Surrogate-model predictions

Compound; Functional; Remark; Result
FeRh(110) on wurtzite CuI(112̄0); estimated r2SCAN+rVV10; this method failed a lab check: work of separation; interface separation energy 1.22 J/m²
Li(100) on LaMg(100); estimated r2SCAN+rVV10; -; interface separation energy 1.13 J/m²
Cu₃Al(001) on Ba₂TiSi₂O₈(100); estimated r2SCAN+rVV10; this method failed a lab check: work of separation; interface separation energy 1.05 J/m²
film of Pd(111) on Hf-terminated HfB₂(0001) (aluminium diboride type); estimated r2SCAN+rVV10; this method has passed no lab check, and failed one on pairs that react; work of interfacial separation per unit area 5.7 J/m²
I4/mmm TaNi2(001) on P21 HfZrO4(001) [ferroelectric hafnia (100)]; estimated r2SCAN+rVV10; this method failed a lab check: work of separation; interface separation energy 1.77 J/m²
CaTi₂O₄(010) on SrCaGe(100); estimated r2SCAN+rVV10; this method failed a lab check: work of separation; interface separation energy 1.35 J/m²
PdCoO₂(011̄2) on rhombohedral GeTe(112̄0); estimated r2SCAN+rVV10; this method failed a lab check: work of separation; interface separation energy 1.14 J/m²
Ti₂N(110) on NdZn(110); estimated r2SCAN+rVV10; -; interface separation energy 2.64 J/m²